Values estimated by a neural network.

[ML-r²SCAN+rVV10] Ca5Sn2As6 (space group #55): ε(0) = 20